crystal & theory & remark & Schottky barrier to the conduction band [eV] \\
\hline
1L-ZrSe2 in contact with tantalum diselenide & ML-r2SCAN+rVV10 with HSE06 band edges & this method failed a lab check & 0.64 \\